Machine-learning estimates, not calculations

[ML-predicted r2SCAN+rVV10] tetragonal TaMoN(001)/rhombohedral KSmS2(10-11) interface (remark: this method failed a lab check: work of separation): work of separation per unit area = 0.58 J/m2
[ML-predicted r2SCAN+rVV10] α-Mg3Sb2(10-11)/hexagonal SrAgP(10-10) interface: work of separation per unit area = 0.91 J/m2
[ML-predicted r2SCAN+rVV10] tetragonal CoGa3(111)/fcc Co(111) interface: work of separation per unit area = 3.17 J/m2
[ML-predicted r2SCAN+rVV10] L21 Co2FeAl(111)/trigonal SrMg2As2(0001) interface (remark: this method failed a lab check: work of separation): work of separation per unit area = 1.53 J/m2
[ML-predicted r2SCAN+rVV10] cementite-type Cr3C(001)/trigonal TiTe2(0001) interface: work of separation per unit area = 1.98 J/m2
[ML-predicted r2SCAN+rVV10] interface between V(110) and TiAl-ended antiperovskite-type Ti3AlN(001) (remark: this method has passed no lab check, and failed one on pairs that react): interface separation energy = 3.72 J/m2
[ML-predicted r2SCAN+rVV10] hcp Os(0001)/tetragonal BaHI(001) interface (remark: this method failed a lab check: work of separation): work of separation per unit area = 0.63 J/m2
[ML-predicted r2SCAN+rVV10] orthorhombic Ir2Si(010)/cubic SrO(100) interface (remark: this method failed a lab check: work of separation): work of separation per unit area = 1.19 J/m2
[ML-predicted r2SCAN+rVV10] R-3m TlBiS2(10-14) on C2/c VS4(11-1): work of separation per unit area = 0.33 J/m2
[ML-predicted r2SCAN+rVV10] hexagonal NbSi2(10-10)/orthorhombic Ca3AsN(100) interface (remark: this method failed a lab check: work of separation): work of separation per unit area = 2.53 J/m2
[ML-predicted r2SCAN+rVV10] interface between La(111) and rock salt-type LiF(001) (remark: this method failed a lab check: a work of adhesion's change between two substrates): interface separation energy = 0.3 J/m2
[ML-predicted r2SCAN+rVV10] rhombohedral RbHoS2(0001)/SnSe(100) [Pnma] interface: work of separation per unit area = 0.21 J/m2